Surrogate-model predictions for known or invented materials

When non-crystalline Ga24Si39Se37 is calculated with ML-r²SCAN+rVV10 (remark: a learned potential made the glass), the formation energy is -0.23 eV per atom.
We ran ML-r²SCAN on Mn2TeO6 [P21/c] and found that its κ_L (avg., isotopically pure, 300 K, r2SCAN-BTE) is 9.6 W m⁻¹ K⁻¹.
When cubic NaBr(100)/tetragonal Ca4P2O(001) is calculated with ML-r²SCAN+rVV10 with HSE06 band edges, the band offset VBM(film) − VBM(substrate) is -2.80 eV.
When langasite-type Ca3Ga3NbSi2O14 is calculated with ML-r²SCAN, the ε_inf is 3.39.
When amorphous Nb83Ta17 oxide is calculated with ML-r²SCAN+rVV10 (remark: a learned potential made the glass), the formation energy is -2.87 eV per atom.
When TiNb4Sn2B3 (001) [P2, No. 3] is calculated with ML-r²SCAN+rVV10, the E_surf is 1.50 J/m².
When Al0.8125Ga0.1875As/GaAs0.5625P0.4375 on GaP(001) is calculated with ML-HSE06 + spin-orbit coupling (remark: this method failed a lab check), the band offset CBM(second layer) − CBM(first layer) is 0.43 eV.
When Y2FeC2 [C2/m, No. 12] is calculated with ML-PBEsol, the heat of formation is -0.34 eV per atom.